# ML estimates for materials that may not exist

ML-r2SCAN with HSE06 band edges predicts that an Yb3Si5 contact on ZnO(10-10) (remark: this method failed a lab check) has a Schottky barrier to the conduction band of -0.3 eV.
ML-r2SCAN+rVV10 with HSE06 band edges gives monolayer PtS2 on Au(111) (remark: this method failed a lab check) a Schottky barrier to the conduction band of 0.9 eV.
ML-DFT (r2SCAN) predicts that a-Hf–Ta–B (72 at.% Hf, 8 at.% Ta and 20 at.% B) (remark: a learned potential made the glass; the modulus is about 15% above a fully relaxed glass's) has an E-modulus of 117 GPa.
ML-HSE06 with spin–orbit coupling predicts that the junction between Al0.0625Ga0.9375As0.4375P0.5625 and GaAs, pseudomorphic on GaAs(110) (remark: this method failed a lab check) has a band offset VBM(Al0.0625Ga0.9375As0.4375P0.5625) − VBM(GaAs) of -0.2 eV.
ML-DFT (r2SCAN) predicts that melt-quenched amorphous TiLaSiOx (Ti:La:Si = 44:29:27) (remark: a learned potential made the glass) has a static relative permittivity of 18.
ML-hybrid DFT (HSE06) predicts that hexagonal Ba4CaSe6Zn (#186) has a predicted energy gap of 2.7 eV.
ML-DFT (r2SCAN) gives monoclinic LaNP4 (#11) a static dielectric constant κ of 14.
ML-DFT (r2SCAN) gives the tetragonal In4LiPd (332) surface (#97) an electron work function of 3.9 eV.
ML-r2SCAN with HSE06 band edges gives a nitrogen atom occupying a phosphorus lattice site in orthorhombic InP3Si (#62) (remark: further charges may be stable) a (-/0) acceptor level above the valence band of 0.6 eV.
ML-r2SCANh predicts that monoclinic I5OZn2 (#11) has a static dielectric constant κ of 9.
ML-DFT (r2SCAN) gives Sn(CO3)2 (Pnna) a K_0 of 42 GPa.
ML-r2SCAN with HSE06 band edges gives VNi3 on N-terminated diamond(001) (remark: this method failed a lab check) a Schottky barrier to the conduction band of 3.3 eV.
ML-HSE06 with spin–orbit coupling predicts that the junction between ZnCdSe (Zn fraction 0.25) and Al0.625Ga0.375As0.125Sb0.875, pseudomorphic on InP(001) (remark: this method failed a lab check) has a band offset VBM(Zn0.25Cd0.75Se) − VBM(Al0.625Ga0.375As0.125Sb0.875) of -1.4 eV.
ML-DFT (r2SCAN) gives Zr2AgPt3 (Cm) a shear elastic modulus of 56 GPa.
ML-hybrid DFT (HSE06) gives orthorhombic Al4O12Si3 (#63) a predicted energy gap of 6.7 eV.
ML-r2SCAN+rVV10 predicts that amorphous Fe52Nb36Al12 oxide (remark: a learned potential made the glass) has a mass per unit volume of 4.7 g/cm³.